Machine-learning estimates for possibly hypothetical materials (not first-principles results).

1. amorphous Hf0.5Al0.28Bi0.22O1.476N0.182: ML-r2SCAN+rVV10 (remark: a learned potential made the glass) Young's modulus 122 GPa